Sn$_2$S (#164) was studied in ML-PBEsol with spin–orbit coupling, where its ρ(300 K) equals 32.0 uOhm cm.
Cs$_6$SBr (#12) was studied in ML-PBEsol, where its ρ(300 K) equals 31.0 uOhm cm.
Ra$_2$N (#166) was studied in ML-PBEsol with spin–orbit coupling, where its ρ(300 K) equals 76 uOhm cm.
Within ML-r²SCAN, AlNi2GePd2Rh2 (F-43m) is found to have a ρ(300 K) of 17.2 uOhm cm.
Within ML-r²SCAN, Ca$_4$CuAg (#99) is found to have a ρ(300 K) of 14.1 uOhm cm.
Within ML-PBEsol, Sr2Ca4NiAu3 (C2/m) is found to have a ρ(300 K) of 32.3 uOhm cm.
Within ML-r²SCAN, GdPd (#221) is found to have a ρ(300 K) of 16.1 uOhm cm.
TbBeCH (#129) was studied in ML-r²SCAN, where its ρ(300 K) equals 33.6 uOhm cm.